Estimates for ideal, clean interfaces

ML-r2SCAN+rVV10 gives P-6m2 WC(10-10) on Pnna BiNbO4(110) (remark: this method failed a lab check: work of separation) a work of separation W_sep of 1.01 J m-2.
ML-r2SCAN+rVV10 predicts that the CsPbBr₃(110) (Pm3̄m)/Na₂HgO₂(001) (I4/mmm) interface has a work of separation W_sep of 0.2 J m-2.
ML-r2SCAN+rVV10 gives the La(111) (Fm3̄m)/Sr₄As₂O(001) (I4/mmm) interface (remark: this method failed a lab check: work of separation) a work of separation W_sep of 0.94 J m-2.
ML-r2SCAN+rVV10 predicts that the NbGa₃(112) (I4/mmm)/Ru₄Si₃(001) (Pnma) interface has a work of separation W_sep of 3.47 J m-2.
ML-r2SCAN+rVV10 predicts that the CoSi(111) (P2₁3)/BaPd(010) (Cmcm) interface has a work of separation W_sep of 2.18 J m-2.
ML-r2SCAN+rVV10 gives the Sc(0001)–AlF₃(101̄0) interface (remark: this method failed a lab check: a work of adhesion's change between two substrates) a work of separation W_sep of 1.87 J m-2.
ML-r2SCAN+rVV10 predicts that the LaBi(100) (Fm3̄m)/Pd₄Se(001) (P4̄2₁c) interface has a work of separation W_sep of 2.31 J m-2.
ML-r2SCAN+rVV10 gives the Pd(111) (Fm3̄m)/Pt₂Ge₃(100) (Pnma) interface a work of separation W_sep of 3.57 J m-2.
ML-r2SCAN+rVV10 predicts that the MnPt(110) (P4/mmm)/Zr₅Te₄(100) (I4/m) interface has a work of separation W_sep of 1.74 J m-2.
ML-r2SCAN+rVV10 gives the Pd₇Se₂(001) (P2₁/c)/As₂Te₃(001) (C2/m) interface (remark: this method failed a lab check: work of separation) a work of separation W_sep of 1.54 J m-2.
ML-r2SCAN+rVV10 gives the NdSb(100) (Fm3̄m)/V₃Sb(100) (Pm3̄n) interface a work of separation W_sep of 1.85 J m-2.
ML-r2SCAN+rVV10 gives the Pt(110) (Fm3̄m)/LiPd(0001) (P6̄m2) interface a work of separation W_sep of 3.79 J m-2.